Approximate values from a learned model for real and hypothetical materials.

ML-r²SCAN+D3 gives amorphous Ge14Sb17Si11Se58 (remark: a learned potential made the glass) an energy of formation per atom of -0.23 eV per atom.

ML-r²SCAN+rVV10 gives Ge₅₈Ta₃₃Sn₉ glass (remark: a learned potential made the glass) a tensile modulus of 97 GPa.

ML-r²SCAN with HSE06 band edges gives RhSi on 4H-SiC(000-1) (remark: this method failed a lab check) an n-SBH of 1.47 eV.

an ML model of the study of adsorption in HSE06 (starting from r²SCAN's structures) gives a (312̄) slab of Sn₂Nb₃C₄ [C2/m, #12] a HSE06 adsorption energy of H of -0.28 eV.

ML-r²SCAN+rVV10 predicts that Si₀.₅₈Hf₀.₄₂O₁.₄₃N₀.₃₈ glass (remark: a learned potential made the glass) has a ΔE_form of -2.79 eV per atom.

ML-DFT-r2SCAN gives K₁₂Nd₃GdI₃Br₉Cl₁₂ [P2₁, #4] a r2SCAN high-frequency relative permittivity of 2.71.

ML-DFT-r2SCAN gives paired O-on-S and S-on-O antisites in SnOS [P2₁3, #198] (charge: 0) an antisite pair formation energy (nearby sites) of 1.70 eV.

ML-DFT-r2SCAN predicts that Co2Ni5Ir2 [P-1] has a shear elastic modulus of 105 GPa.

ML-DFT-r2SCAN gives Ti₇SiC₄N₄ [P4/nmm, #129] a mean linear CTE at 300 K of 7.2 ppm/°C.

ML-r²SCAN with HSE06 band edges gives Si on As's site in Ag3AsS4 [Pmn21] (remark: further charges may be stable) a transition level ε(+/0) measured from the VBM of 0.06 eV.

ML-r²SCAN and r²SCAN+rVV10 predicts that ordered Rb₀.₅K₁.₅Te [P4̄m2, #115] has a low-frequency dielectric constant of 5.69.

ML-DFT-r2SCAN predicts that V₃Cr₃C [Fd3̄m, #227] has a free-carrier plasma frequency of 2.13 eV.